RbAgTe (P6₃/mmc) | ML-r²SCAN+rVV10 shifted to the HSE06 gap | static refractive index n(0) 2.51
Cu₂WSe₄ (P4̄2m) | ML-r²SCAN+rVV10 shifted to the HSE06 gap | static refractive index n(0) 2.76
C15H18F2O (I4/m) | ML-r²SCAN+rVV10 shifted to the HSE06 gap | static refractive index n(0) 1.65
BaSr₃Lu₂As₂S₁₂ (P1̄) | ML-r²SCAN shifted to the HSE06 gap | static refractive index n(0) 2.32